Machine-learning estimates, not calculations

cubic Sc2O3, substitutional Cl on the O sublattice next to a N atom occupying an O site by ML-HSE06 (remark: shallow levels aren't counted) -> ε(0/-1) above the valence band maximum 5.47 eV
wurtzite AlN (space group P63mc), As on N's site next to In on Al's site by ML-HSE06 (remark: shallow levels aren't counted) -> +1/0 thermodynamic level (from VBM) 1.37 eV
monoclinic ZrO2, nearest-neighbour configuration of W on the Zr sublattice and a single Mn interstitial by ML-estimated HSE06 (remark: shallow levels aren't counted) -> +3/+2 thermodynamic level (from VBM) 2.67 eV
alpha-quartz SiO2 (space group P3221), Zn on the Si sublattice next to one Mg atom in place of a host Si atom by surrogate HSE06 (remark: shallow levels aren't counted) -> ε(0/-1) above the valence band maximum 2.31 eV